Estimates, from a fitted model

For each compound: ML-estimated mean atomic volume [Å³]; ML-estimated melting point T_m [kelvins]; ML-estimated highest optical phonon frequency [wavenumbers]; ML-estimated bulk modulus B [GPa]
Ca2GdCu3O7 | 11.94, 1600, 620, 121
Al4SnSe7 | 26.0, 1300, 411, 29.2
ZrSe3O8 | 14.64, 930, 925, 31.1
Mn2Sb7Cl3O11 | 17.93, 930, 658, 35.7
K3CrGeO8 | 15.38, 900, 914, 34.8
CdYb2O4 | 13.79, 2200, 611, 139
CeSbO4F | 13.96, 1500, 838, 103
KHf2P3O12 | 14.30, 1800, 1229, 67